Surrogate-model predictions

formula; space group; case; theory; remark; result
MgO; Fm3̄m; Re(Mg)-Sc(Mg); estimated HSE06; shallow levels aren't counted; charge-state transition level (+/2+) referenced to the VBM 4.36 eV
rutile SnO2; P42/mnm; Se on O's site next to Zn on Sn's site; ML-predicted HSE06; shallow levels aren't counted; charge-state transition level (2−/−) referenced to the VBM 2.17 eV
4H-CSi; -; Mnᵢ-Oᵢ; surrogate HSE06; shallow levels aren't counted; charge-state transition level (+/2+) referenced to the VBM 0.83 eV
monoclinic HfO₂; P2₁/c; Nb(Hf)-Cuᵢ; ML-estimated HSE06; shallow levels aren't counted; charge-state transition level (0/+) referenced to the VBM 4.09 eV